AuAl2/ZnSe(110) Schottky contact by ML-r²SCAN → interface energy 0.75 J/m²
ZrSi2/AlGaN2(10-10) Schottky contact by ML-r²SCAN → interface energy 0.87 J/m²
PdSi on 3C-SiC(110) by ML-r²SCAN → interface energy 2.02 J/m²
Ag on AlGaAs2(001) by ML-r²SCAN → interface energy 0.93 J/m²